formula; space group; functional; result
Ag1 Te3 Tl1 U1; Cmcm; ML-r2SCAN+rVV10; D_calc 8.2 g/cc
Ca1 Mg1 O5 Rh2; P63/mmc; ML-r²SCAN; formation energy per atom including spin-orbit coupling -1.9 eV atom⁻¹